# Output of a DFT surrogate for materials that may not exist (not first-principles results)

Calculations on Sm₂Ge₂Co₁₅ (No. 166) with ML-r2SCAN meta-GGA yield a stiffness coefficient c13 of 97 GPa.
With ML-HSE06 hybrid DFT, we obtain for Ba₂CoSbO₆ (No. 225) a predicted band-gap energy (incl. SOC) of 2.50 eV.
Calculations on Sc2Ni2Al3 (C2/m) with ML-r2SCAN meta-GGA yield an optical absorption per unit volume of a small spherical particle in water between 700 and 1350 nm of 5.90 μm²/μm³.
Calculations on Sr2CaNpO6 (P21/c) with ML-r2SCAN meta-GGA yield a stiffness coefficient c66 of 59.1 GPa.